Estimated by a model fitted to DFT

surrogate HSE06 gives Au on Si's site next to Sn on C's site in 3C-SiC (space group F-43m) a binding energy (positive if they attract) (Au_Si(0) + Sn_C(+1) → Au_Si–Sn_C(+1)) of 1.99 eV.
ML-predicted HSE06 predicts that S in place of one O atom paired with an Y_Zr substitution in monoclinic ZrO2 (space group P21/c) has a binding energy (Fermi level at the host's own trapped hole's level) of 1.12 eV.
ML-HSE06 predicts that one Mo atom in place of a host Ga atom immediately neighbouring Zr on the Ga sublattice in wurtzite GaN (remark: shallow levels aren't counted) has a ε(+1/0) referenced to the valence band edge of 3.09 eV.
ML-HSE06 predicts that the nearest-neighbour configuration of a single S atom replacing O and W occupying one Hf site in polar orthorhombic HfO2 (space group Pca21) (remark: shallow levels aren't counted) has a ε(+1/0) above the valence band maximum of 3.49 eV.
surrogate HSE06 gives the Na interstitial directly beside Fe at an interstitial site in silicon a charge-neutral pair binding energy of 0.15 eV.
ML-predicted HSE06 gives the Ca_Ga-W_Ga complex in β-Ga2O3 (space group C2/m) (remark: shallow levels aren't counted) a thermodynamic charge transition level (+2/+1) from the valence band of 2.21 eV.
estimated HSE06 predicts that C substituting for Al and an interstitial Be atom side by side in α-Al2O3 has a binding energy of the complex formed via C_Al(-3) + Be_i(0) → C_Al–Be_i(-3) of 4.11 eV.
estimated HSE06 predicts that the nearest-neighbour configuration of Mn occupying one Si site and B occupying one Si site in orthorhombic Si2N2O (remark: shallow levels aren't counted) has a transition level below conduction band (-1/-2) of 3.23 eV.